Estimates for ideal, clean interfaces

ML-estimated r²SCAN+rVV10 run on Gd₂BiO₂ (103) with a TaRu (110) overlayer finished: work per unit area to separate the interface into two free surfaces = 2.58 J m-2
ML-estimated r²SCAN+rVV10 run on As₂O₅ (100) with an InP (100) overlayer finished: work per unit area to separate the interface into two free surfaces = 2.24 J m-2
ML-estimated r²SCAN+rVV10 run on RbPrSe₂ (10-14) with a TiRe (110) overlayer (remark: this method failed a lab check: work of separation) finished: work per unit area to separate the interface into two free surfaces = 1.65 J m-2
ML-estimated r²SCAN+rVV10 run on Fm-3m PbTe(100) on R-3m MgCN2(01-12) finished: work per unit area to separate the interface into two free surfaces = 0.3 J m-2
ML-estimated r²SCAN+rVV10 run on Al (001) bonded to AlN (10−10) (wurtzite structure) (remark: this method failed its lab check) finished: reversible work per unit area to separate the interface into two free surfaces = 2.15 J m-2
ML-estimated r²SCAN+rVV10 run on PrOCl (001) with an YCu₅ (10-10) overlayer (remark: this method failed a lab check: work of separation) finished: work per unit area to separate the interface into two free surfaces = 0.69 J m-2
ML-estimated r²SCAN+rVV10 run on ScAuSn (110) with a 1T'-MoTe₂ (001) overlayer (remark: this method failed a lab check: work of separation) finished: work per unit area to separate the interface into two free surfaces = 1.01 J m-2
ML-estimated r²SCAN+rVV10 run on Ti₅Se₄ (110) with a RuO₂ (101) overlayer finished: work per unit area to separate the interface into two free surfaces = 2.41 J m-2